Rough figures, taken from calculations and perturbed at random

4H-SiC (space group P63mc), substitutional As on the Si site with the Cl_C substitutional defect as its nearest neighbour; approximate HSE06 (remark: As_Si–Cl_C(+4) may not be converged); complex binding energy, As_Si(+1) + Cl_C(+3) → As_Si–Cl_C(+4) -1.98 eV
polar orthorhombic HfO2, F on O's site next to La on Hf's site; approximate HSE06; binding energy (positive if they attract) (F_O(-1) + La_Hf(-1) → F_O–La_Hf(-2)) 0.24 eV
theta-Al2O3 (space group C2/m), complex of a Ga atom occupying an Al site and substitutional N on the O sublattice; approximate HSE06; binding energy (attraction positive) for Ga_Al(0) + N_O(+3) → Ga_Al–N_O(+3) -1.05 eV
diamond cubic Si (space group Fd-3m), Sn occupying one Si site adjacent to a single As atom replacing Si; approximate HSE06; complex binding energy with E_F at the conduction band's bottom -0.08 eV
monoclinic Ga2O3, nitrogen at an oxygen site beside indium replacing a gallium atom; approximate HSE06; pair binding energy at total charge -1 -0.19 eV
bixbyite In2O3 (space group Ia-3), Zn_In-F_i complex; approximate HSE06 (remark: Zn_In–F_i can rearrange into a lower defect; F_i can rearrange into a lower defect); binding energy (positive if they attract) (Zn_In(-1) + F_i(-1) → Zn_In–F_i(-2)) -0.66 eV
β-Si3N4, Si_N substitutional defect and the O_N substitutional defect side by side; approximate HSE06 (remark: the host may rearrange around O_N(-1)); binding energy (positive if they attract) (O_N(-1) + Si_N(-1) → O_N–Si_N(-2)) 0.25 eV
wurtzite GaN (space group P63mc), single Li interstitial directly beside Zn at a site normally held by Ga; approximate HSE06; binding energy with pair and constituents neutral 3.57 eV
hexagonal BN, complex of the Be-on-B substitution and Si occupying one B site at nearest-neighbour separation; approximate HSE06; binding energy of the neutral pair 3.57 eV
monoclinic ZrO2, Cl_O-Sc_Zr complex; approximate HSE06; pair binding energy for a Fermi level at the conduction band's bottom 0.65 eV